Surrogate-model predictions

compound & functional & remark & result \\
\hline
Pm-3n V3Sb(111) on P-3m1 SrZn2P2(0001) & ML-estimated r2SCAN+rVV10 & this method failed a lab check: work of separation & work of interfacial separation 2.9 J m-2 \\
V(110) on top of NaTaO3(001) (orthorhombic perovskite structure) & ML-estimated r2SCAN+rVV10 & this method failed a lab check: a work of adhesion's change between two substrates & work of separation (WoS) 2.5 J m-2 \\
Sb2Te(0001) with a Ru7B3(0001) overlayer & ML-estimated r2SCAN+rVV10 & - & work of interfacial separation 2.8 J m-2 \\
P63mc CdSe(0001)B on Pnma MgB4(100) & ML-estimated r2SCAN+rVV10 & - & work of interfacial separation 1 J m-2 \\
Pd7Se4(110) with an AuSn(10-10) overlayer & ML-estimated r2SCAN+rVV10 & - & work of interfacial separation 2.1 J m-2 \\
Na3P(0001) with a NbIr3(111) overlayer & ML-estimated r2SCAN+rVV10 & this method failed a lab check: work of separation & work of interfacial separation 1.8 J m-2 \\
Im-3m Li(100) on P41212 Ti5Si4(001) & ML-estimated r2SCAN+rVV10 & - & work of interfacial separation 2 J m-2 \\
P-6m2 WC(11-20) on Pm-3m NdHg(100) & ML-estimated r2SCAN+rVV10 & - & work of interfacial separation 3.4 J m-2 \\
SnSe(010) [Cmcm] with a Co2MnGe(100) overlayer & ML-estimated r2SCAN+rVV10 & this method failed a lab check: work of separation & work of interfacial separation 1.9 J m-2 \\
BaO2(110) with a SrO(100) overlayer & ML-estimated r2SCAN+rVV10 & - & work of interfacial separation 0.6 J m-2 \\
Ag2O3(110) with a NaInSe2(01-12) overlayer & ML-estimated r2SCAN+rVV10 & - & work of interfacial separation 2.5 J m-2 \\
SrCN2(01-12) with a Ru(0001) overlayer & ML-estimated r2SCAN+rVV10 & this method failed a lab check: work of separation & work of interfacial separation 1 J m-2 \\
Cmce CoGe2(110) on Pm-3m FeNi3(110) & ML-estimated r2SCAN+rVV10 & - & work of interfacial separation 3.9 J m-2 \\
Fm-3m Al(111) on F-43m ZnTe(111)A & ML-estimated r2SCAN+rVV10 & this method failed a lab check: work of separation & work of interfacial separation 0.6 J m-2 \\
Pm-3m HfRu(100) on Fm-3m SrO(100) & ML-estimated r2SCAN+rVV10 & this method failed a lab check: work of separation & work of interfacial separation 1.3 J m-2 \\
ThOTe(001) with a TaNi2(001) overlayer & ML-estimated r2SCAN+rVV10 & this method failed a lab check: work of separation & work of interfacial separation 1.3 J m-2 \\
ZnSnF6(11-20) with a TbVO4(110) overlayer & ML-estimated r2SCAN+rVV10 & - & work of interfacial separation 1.1 J m-2 \\
Sr3As4(110) with an YCuO2(11-20) overlayer & ML-estimated r2SCAN+rVV10 & - & work of interfacial separation 1.3 J m-2 \\
Cs2TeBr6(100) with an YCu5(10-10) overlayer & ML-estimated r2SCAN+rVV10 & this method failed a lab check: work of separation & work of interfacial separation 0.4 J m-2 \\
Pmn21 Ag3PSe4(110) on Pmn21 Cu2CdSiSe4(110) & ML-estimated r2SCAN+rVV10 & - & work of interfacial separation 0.5 J m-2 \\
InAs(110) with a MoSi2(001) overlayer & ML-estimated r2SCAN+rVV10 & this method failed a lab check: work of separation & work of interfacial separation 1.3 J m-2 \\
Fd-3m YPt2(110) on R-3m NaYS2(10-14) & ML-estimated r2SCAN+rVV10 & this method failed a lab check: work of separation & work of interfacial separation 1.6 J m-2 \\
Pb(001) on top of CaF2(111) (fluorite structure) & ML-estimated r2SCAN+rVV10 & this method failed a lab check: a work of adhesion's change between two substrates & work of separation (WoS) 0.3 J m-2 \\
tetragonal PbTiO3(100) with a NiTiO3(0001) overlayer & ML-estimated r2SCAN+rVV10 & - & work of interfacial separation 1.7 J m-2 \\
RbLuSe2(10-14) with a Nb(110) overlayer & ML-estimated r2SCAN+rVV10 & this method failed a lab check: work of separation & work of interfacial separation 1.1 J m-2 \\
Cu(111) on top of Ga-terminated Ti2GaC(0001) (211 MAX structure) & ML-estimated r2SCAN+rVV10 & this method has passed no lab check, and failed one on pairs that react & work of separation (WoS) 3.1 J m-2 \\
ScAs(100) with a CoSn2(110) overlayer & ML-estimated r2SCAN+rVV10 & - & work of interfacial separation 1 J m-2 \\
CsH(100) with an In(110) overlayer & ML-estimated r2SCAN+rVV10 & this method failed a lab check: work of separation & work of interfacial separation 0.5 J m-2 \\
La(001) on top of LaScO3(010) (orthorhombic perovskite structure) & ML-estimated r2SCAN+rVV10 & this method failed a lab check: a work of adhesion's change between two substrates & work of separation (WoS) 2.1 J m-2 \\
LaOBr(001) with a LaTe(100) overlayer & ML-estimated r2SCAN+rVV10 & this method failed a lab check: work of separation & work of interfacial separation 0.4 J m-2 \\
Hf(0001) on top of TiO2(101) (anatase structure) & ML-estimated r2SCAN+rVV10 & this method failed a lab check: a work of adhesion's change between two substrates & work of separation (WoS) 2.7 J m-2 \\
Sc5Ge3(10-11) with an IrGe4(10-10) overlayer & ML-estimated r2SCAN+rVV10 & - & work of interfacial separation 2.4 J m-2 \\